Estimated by a model fitted to DFT

surrogate r2SCAN+rVV10 run on tetragonal GeO₂(100) deposited on tetragonal Ba₂ZrO₄(001) finished: work of separation = 0.6 J/m²
surrogate r2SCAN+rVV10 run on hexagonal Zr₅Al₃C(0001) deposited on 3C-Ag(100) finished: work of separation = 2.6 J/m²
surrogate r2SCAN+rVV10 run on rhombohedral Ge₄As₂Te₇(0001) deposited on rhombohedral YI₃(0001) finished: work of separation = 0.2 J/m²
surrogate r2SCAN+rVV10 run on Fm-3m PtIn2(110) on Pm-3m YAg(110) finished: work of separation = 2.4 J/m²
surrogate r2SCAN+rVV10 run on tetragonal Ti₅Se₄(110) deposited on cubic MgPd(110) finished: work of separation = 1.3 J/m²
surrogate r2SCAN+rVV10 run on R-3m RbHoS2(11-20) on Fd-3m Si(100) finished: work of separation = 1.1 J/m²
surrogate r2SCAN+rVV10 run on rhombohedral KErTe₂(0001) deposited on monoclinic As₂S₃(010) finished: work of separation = 0.4 J/m²
surrogate r2SCAN+rVV10 run on cubic YZn(100) deposited on β-Co(110) finished: work of separation = 3.8 J/m²
surrogate r2SCAN+rVV10 run on orthorhombic Cr₃C₂(001) deposited on hexagonal Ru(10-11) finished: work of separation = 5.5 J/m²
surrogate r2SCAN+rVV10 run on orthorhombic Fe₃Al₂Si₄(010) deposited on cubic PbF₂(111) (remark: this method failed a lab check: work of separation) finished: work of separation = 1.4 J/m²
surrogate r2SCAN+rVV10 run on orthorhombic Gd₃GaO₆(110) deposited on rhombohedral NaN₃(01-12) finished: work of separation = 0.9 J/m²
surrogate r2SCAN+rVV10 run on Au(111) on a MoO₂(−101) substrate (remark: this method has passed no lab check, and failed one on pairs that react) finished: work of separation = 0.6 J/m²